formula	space group	system	functional	surface energy γ [J/m2]
ZnSiSO6	P312	(2-1-12) surface	ML-r²SCAN	0.7